## amorphous Sb17As18Se65
ML-r2SCAN+D3 results
remark: a learned potential made the glass
formation energy: -0.07 eV per atom

## amorphous Ga0.52Al0.4Ca0.08O0.89N0.38
ML-DFT (r2SCAN) results
remark: a learned potential made the glass
formation energy: -2.12 eV per atom

## amorphous SiO2-Al2O3-Sc2O3 (molar ratio 93:5.3:1.6)
ML-DFT (r2SCAN) results
remark: a learned potential made the glass
formation energy: -2.94 eV per atom

## amorphous Se62Sn27Ge11
ML-r2SCAN+D3 results
remark: a learned potential made the glass
formation energy: -0.24 eV per atom

## amorphous Al65La35 oxide
ML-DFT (r2SCAN) results
remark: a learned potential made the glass
formation energy: -3.34 eV per atom

## amorphous SiO2-Al2O3-Y2O3 (molar ratio 68.4:28.3:3.3)
ML-DFT (r2SCAN) results
remark: a learned potential made the glass
formation energy: -3.03 eV per atom

## amorphous Si85Ge15
ML-r2SCAN+D3 results
remark: a learned potential made the glass
formation energy: -0.49 eV per atom

## amorphous Si75Y25 oxide
ML-DFT (r2SCAN) results
remark: a learned potential made the glass
formation energy: -3.12 eV per atom

## amorphous S47Ge31Sb22
ML-r2SCAN+D3 results
remark: a learned potential made the glass
formation energy: -0.13 eV per atom

## amorphous La0.69Si0.21Ta0.1O1.51N0.13
ML-DFT (r2SCAN) results
remark: a learned potential made the glass
formation energy: -3.29 eV per atom

## amorphous Te47Se21Ge20As12
ML-r2SCAN+D3 results
remark: a learned potential made the glass
formation energy: 0.02 eV per atom

## amorphous La2O3-MgO-SiO2 (molar ratio 37:47.9:15.1)
ML-DFT (r2SCAN) results
remark: a learned potential made the glass
formation energy: -3.27 eV per atom

## amorphous Te67Ge21Ga12
ML-r2SCAN+D3 results
remark: a learned potential made the glass
formation energy: -0.03 eV per atom

## amorphous SiO2-La2O3 (molar ratio 90.7:9.3)
ML-DFT (r2SCAN) results
remark: a learned potential made the glass
formation energy: -3.05 eV per atom

## amorphous Te66Sb17Ge17
ML-r2SCAN+D3 results
remark: a learned potential made the glass
formation energy: 0.03 eV per atom

## amorphous Se86Sb14
ML-r2SCAN+D3 results
remark: a learned potential made the glass
formation energy: 0.03 eV per atom